Sc₈CTe₃S₃ (space group R-3m) | ML-r2SCAN+rVV10 | optical dielectric constant (real part, 633 nm): 1
amorphous Ba₅₁Se₂₆As₂₃ | ML-r2SCAN+rVV10 (remark: a learned potential made the glass) | mean bond distance: 2.93 Å
hafnium iridium antimonide (HfIrSb) (space group F-43m) | ML-DFT (r2SCAN) | highest piezoelectric d constant for shear deformation: 2.4 pC/N
Ti2RuPdSb2 (space group I-42d) | ML-PBEsol+U | piezoelectric coefficient d_33 maximized over crystal orientation: 10 pC/N